Rough figures, taken from calculations and perturbed at random.

In the approximate r2SCAN description of Ni with Pb in solid solution (900 K), the free energy of segregation to grain boundaries is -1.03 eV.
For Au with O in solid solution (550 K), the free energy of segregation to grain boundaries expected from approximate r2SCAN is -0.35 eV.
The free energy of segregation to grain boundaries that approximate r2SCAN assigns to Co with Sb in solid solution (650 K) is -0.70 eV.
Approximate r2SCAN free energy of segregation to grain boundaries for Sb in Ru at 500 K: -0.60 eV.
The approximate r2SCAN result for the free energy of segregation to grain boundaries of Ti with I in solid solution (500 K) is about -0.43 eV.
We consider Pd in Ru at 500 K, for which the approximate r2SCAN free energy of segregation to grain boundaries is -0.4 eV.
For Mo with Bi in solid solution (450 K), the free energy of segregation to grain boundaries at the approximate r2SCAN level of theory is about -1.9 eV.
Result for H in Ru at 850 K, approximate r2SCAN level, free energy of segregation to grain boundaries: -0.49 eV.
Entry for Rh with Ca in solid solution (800 K): approximate r2SCAN free energy of segregation to grain boundaries = about -1.62 eV.
Method: approximate r2SCAN; property: free energy of segregation to grain boundaries; structure: Co with Zn in solid solution (550 K); value: about -0.16 eV.
We consider Ir with Pb in solid solution (750 K), for which the approximate r2SCAN free energy of segregation to grain boundaries is -1.33 eV.
Approximate r2SCAN free energy of segregation to grain boundaries for Au with Re in solid solution (400 K): -0.04 eV.
Going by approximate r2SCAN, the free energy of segregation to grain boundaries for Mo in Ni at 400 K should be -0.26 eV.
The approximate r2SCAN result for the free energy of segregation to grain boundaries of Al with O in solid solution (850 K) is about -0.19 eV.
